Machine-learning estimates, not calculations

hexagonal Tc(10-10) on hexagonal BaAgP(10-10) was studied in estimated r2SCAN+rVV10 (remark: this method failed a lab check: work of separation), where its W_sep equals 2.08 J/m2. R-3c Ga2O3(0001) on R-3 Y6WO12(10-11) was studied in estimated r2SCAN+rVV10, where its W_sep equals 2.3 J/m2. Within estimated r2SCAN+rVV10, NiAl(110) in contact with Al-ended 312 MAX-structured Ti3AlC2(0001) (remark: this method has passed no lab check, and failed one on pairs that react) is found to have a W_sep of 2.85 J/m2. Within estimated r2SCAN+rVV10, I4/mcm TiSb2(110) on P4/nmm PbClF(001) (remark: this method failed a lab check: work of separation) is found to have a W_sep of 0.54 J/m2. face-centered cubic Al(110) on TiSi2(001) [Fddd] was studied in estimated r2SCAN+rVV10, where its W_sep equals 2.32 J/m2. Within estimated r2SCAN+rVV10, Pm-3m HoMg(100) on Fm-3m RbF(100) (remark: this method failed a lab check: work of separation) is found to have a W_sep of 1.02 J/m2. P4/mbm Nb3B2(111) on I-42d MgSiAs2(110) was studied in estimated r2SCAN+rVV10 (remark: this method failed a lab check: work of separation), where its W_sep equals 2.93 J/m2. Within estimated r2SCAN+rVV10, Cu3Au-type HfIr3(111) on trigonal Sc2C(0001) is found to have a W_sep of 4.28 J/m2.